However they are worded, all statements below give machine-learned estimates of the named method's results, not calculations or measurements. Some random noise has been added.

Q: What is the surrogate hybrid DFT (HSE06) complex binding energy for neutral defects (positive = bound) for a vacancy of O next to interstitial Co in wurtzite BeO (P63mc)? A: 3.55 eV.
The surrogate hybrid DFT (HSE06) functional places the E_bind (neutral defects, energy cost of separating the pair) for Li on Cu's site next to interstitial S in Cu2O (Pn-3m) at 0.42 eV.
Going by surrogate hybrid DFT (HSE06), the complex binding energy (sum of the two neutral formation energies minus that of the neutral pair) for single-layer WS2 with one H atom in place of a host S atom sitting right next to the V_W defect should be 1.88 eV.
The surrogate hybrid DFT (HSE06) functional places the binding energy (positive if they attract) (between neutral defects) for the (Cl_i–La_W) defect complex in tungstenite (WS2) (P6_3/mmc) at 0.93 eV.
Note that the surrogate hybrid DFT (HSE06) binding energy (cost of moving the two defects far apart, all species neutral) for La on the Te sublattice directly beside the C-on-Te substitution in single-layer MoTe2 is about 0.7 eV.
The surrogate hybrid DFT (HSE06) result for the pairing energy (isolated neutral defects minus neutral pair, positive if bound) of H at a site normally held by Mo adjacent to the Ta adatom in single-layer MoTe2 is 3.8 eV.
